## CaAuAl4Sn2 (R-3m), (0001) slab
ML-DFT (r2SCAN) results
surface formation energy: 0.8 J m-2

## Nb2Cr3Si3 (Amm2), (106) slab
ML-DFT (r2SCAN) results
surface formation energy: 2.1 J m-2